Machine-learning estimates, not calculations

At the estimated r2SCAN+rVV10 level, the TaNi3(010) (Pmmn)/PdGe(101) (Pnma) interface shows a work of separation of 3.76 J/m². According to estimated r2SCAN+rVV10, a Sr(001) coating on OsO2(110) (remark: this method has passed no lab check, and failed one on pairs that react) has a work of separation of 2.82 J/m². At the estimated r2SCAN+rVV10 level, the NbSi2(10-10) (P6222)/Pt2Si(112) (I4/mmm) interface shows a work of separation of 3.12 J/m². At the estimated r2SCAN+rVV10 level, the IrO2(110) (P42/mnm)/KBr(110) (Fm-3m) interface (remark: this method failed a lab check: work of separation) shows a work of separation of 1.14 J/m². According to estimated r2SCAN+rVV10, Fm-3m Co(100) on I-4 Zr3Te(100) has a work of separation of 3.35 J/m². According to estimated r2SCAN+rVV10, P4/mmm TiAl(101) on Pm-3m ScAl3(100) has a work of separation of 3.01 J/m². According to estimated r2SCAN+rVV10, the Nd(0001) (P63/mmc)/BaPd(010) (Cmcm) interface has a work of separation of 1.17 J/m². According to estimated r2SCAN+rVV10, P-3m1 Ti2O(0001) on P63/mmc Mo2GaC(0001) has a work of separation of 5.87 J/m².